# Learned estimates of DFT results for known or invented materials (not first-principles results)

When interstitial Be in Be2C in Fm-3m (in the growth that favours it most) is calculated with ML-r2SCAN with HSE06 band edges (remark: further charges may be stable), the formation energy with Fermi level in mid gap is 4.36 eV.

When interstitial H in Cd2GeTe4 in Pnma is calculated with an ML model of the study of a defect (r2SCAN, against HSE06's band edges) (remark: further charges may be stable), the defect's formation energy in mid-gap, under the growth that favours it is 1.55 eV.

We ran ML-r2SCAN+rVV10 with HSE06 band edges on N on Te's site in Cs2Te3 in Cmc21 (in the growth that favours it most) (remark: further charges may be stable) and found that its formation energy with Fermi level in mid gap is 3.84 eV.

When interstitial Ba (Baᵢ) in cesium barium strontium oxide Cs₂Ba₂SrO₄ in No. 164 (in the growth regime where the defect forms most readily) is calculated with ML-r2SCAN with HSE06 band edges (remark: further charges may be stable), the formation energy with Fermi level in mid gap is 1.98 eV.

When O vacancy in C11H16O2 in P21 (in the growth that favours it most) is calculated with ML-r2SCAN with HSE06 band edges (remark: further charges may be stable), the formation energy with Fermi level in mid gap is 1.20 eV.

When interstitial S in MgAl2S4 in Pnma (in the growth that favours it most) is calculated with ML-r2SCAN with HSE06 band edges (remark: further charges may be stable), the formation energy with Fermi level in mid gap is 1.83 eV.

When O on S's site in InSbS in C2/m (in the growth that favours it most) is calculated with ML-r2SCAN+rVV10 with HSE06 band edges (remark: further charges may be stable), the formation energy with Fermi level in mid gap is 0.78 eV.

We ran ML-r2SCAN+rVV10 with HSE06 band edges on a S vacancy (V_S) in SSe₂Tb₂ in No. 15 (in the growth regime where the defect forms most readily) (remark: further charges may be stable) and found that its formation energy with Fermi level in mid gap is 0.92 eV.

We ran ML-r2SCAN with HSE06 band edges on a Br vacancy (V_Br) in BrHoO₄W in No. 2 (in the growth regime where the defect forms most readily) (remark: further charges may be stable) and found that its formation energy with Fermi level in mid gap is 0.52 eV.

When a Nd vacancy (V_Nd) in neodymium platinum antimonide NdPtSb in No. 216 (in the growth regime where the defect forms most readily) is calculated with ML-r2SCAN with HSE06 band edges (remark: further charges may be stable), the formation energy with Fermi level in mid gap is 1.52 eV.

We ran ML-r2SCAN with HSE06 band edges on Li on Ca's site in SrCa3Ge2 in Pmc21 (in the growth that favours it most) (remark: further charges may be stable) and found that its formation energy with Fermi level in mid gap is 0.22 eV.

When a H interstitial defect (Hᵢ) in magnesium mercury cadmium selenide MgHg₂CdSe₄ in No. 121 is calculated with an ML model of the study of a defect (r2SCAN+rVV10, against HSE06's band edges) (remark: further charges may be stable), the defect's formation energy in mid-gap, under the growth that favours it is 0.93 eV.

We ran ML-r2SCAN with HSE06 band edges on substitutional Si on the Cd site (Si_Cd) in potassium cadmium oxide K₂CdO₂ in No. 60 (in the growth regime where the defect forms most readily) (remark: further charges may be stable) and found that its formation energy with Fermi level in mid gap is 0.91 eV.

We ran an ML model of the study of a defect (r2SCAN, against HSE06's band edges, with one trapped carrier's self-interaction removed) on interstitial S in Y3In5O12 in Ia-3d (remark: further charges may be stable) and found that its defect's formation energy in mid-gap, under the growth that favours it is 2.51 eV.

We ran an ML model of the study of a defect (r2SCAN, against HSE06's band edges) on an O interstitial defect (Oᵢ) in magnesium heptaboride in No. 74 (remark: further charges may be stable) and found that its defect's formation energy in mid-gap, under the growth that favours it is 2.26 eV.

We ran ML-r2SCAN+rVV10 with HSE06 band edges on a H interstitial defect (Hᵢ) in zinc indium selenide Zn₃In₂Se₆ in No. 146 (in the growth regime where the defect forms most readily) (remark: further charges may be stable) and found that its formation energy with Fermi level in mid gap is 1.22 eV.